Estimates, from a fitted model

# ML-estimated Debye temperature θ_D [K]; ML-estimated bulk modulus [gigapascals]; ML-estimated enthalpy of formation from the elements [eV/atom]; ML-estimated volume per atom [Å^3]; ML-estimated total thermal conductivity [W/m·K]
NdNi0.72Bi2.0544Zn0.0856 is 190, 73, -0.65, 26, 9
tetragonal YSiPt [I4_1md] is 290, 146, -1.20, 18.8, 13
Ga2CoS4 is 290, 43.4, -0.85, 19.9, 4.8
Fe0.1Pt0.9 is 250, 269, -0.09, 14.8, 33
hexagonal LuTi6Sn6 [P6/mmm] is 360, 106, -0.50, 19.9, 6.5
SrLi4Sb2 is 310, 32.6, -0.86, 23, 2.7
Mn7B3 is 670, 223, -0.31, 9.4, 10
TmTiNb is 220, 84, -0.04, 21, 13